# Neural-network predictions for real and hypothetical materials (not calculations)

We ran ML-r²SCAN on IrGa2Al6 (P-62m) and found that its shear modulus is 43.7 GPa. We ran ML-r2SCAN+rVV10 on Pm2Cr3S3I9 (P4/mmm) and found that its shear modulus is 14.6 GPa. We ran ML-r²SCAN on LaMgIn2Li2 (P-3m1) and found that its shear modulus is 29.5 GPa. When BaSr7Mn8Ga21Pd3 (Pm-3m) is calculated with ML-LDA, the shear modulus is 42.5 GPa.